{"formula": "Y0.8Ti0.2O1.37N0.15 deposited on Si", "xc": "ML-r2SCAN with hybrid band edges", "remark": "a learned potential made the glass; this method failed a lab check", "conduction band offset ΔE_c (positive if lower in Si) [eV]": 1.4}
{"formula": "amorphous Nb0.6Ta0.4O2.5 on Si3Ge", "xc": "ML-r2SCAN with hybrid band edges", "remark": "a learned potential made the glass; this method failed a lab check", "conduction band offset ΔE_c (positive if lower in Si3Ge) [eV]": 0.4}
{"formula": "Dy0.8Zn0.2O1.4 deposited on monolayer WSe2", "xc": "ML-r2SCAN with hybrid band edges", "remark": "a learned potential made the glass; this method failed a lab check; 4f levels left out", "conduction band offset ΔE_c (positive if lower in WSe2) [eV]": 2.2}
{"formula": "Ta0.9Ge0.1O2.45 deposited on GaN", "xc": "ML-r2SCAN with hybrid band edges", "remark": "a learned potential made the glass; this method failed a lab check", "conduction band offset ΔE_c (positive if lower in GaN) [eV]": 1.3}
{"formula": "Ge0.7Dy0.3O1.85 deposited on GaN", "xc": "ML-r2SCAN with hybrid band edges", "remark": "a learned potential made the glass; this method failed a lab check; 4f levels left out", "conduction band offset ΔE_c (positive if lower in GaN) [eV]": 1.2}
{"formula": "Hf0.6Sc0.4O1.8 deposited on Ga2AsSb", "xc": "ML-r2SCAN with hybrid band edges", "remark": "a learned potential made the glass; this method failed a lab check", "conduction band offset ΔE_c (positive if lower in Ga2AsSb) [eV]": 2.5}
{"formula": "Al0.7Si0.3Se0.66N0.66 deposited on GaN", "xc": "ML-r2SCAN with hybrid band edges", "remark": "a learned potential made the glass; this method failed a lab check", "conduction band offset ΔE_c (positive if lower in GaN) [eV]": 1.7}
{"formula": "Sn0.7Nb0.3O2.15 deposited on 4H-SiC", "xc": "ML-r2SCAN with hybrid band edges", "remark": "a learned potential made the glass; this method failed a lab check", "conduction band offset ΔE_c (positive if lower in 4H-SiC) [eV]": -1.1}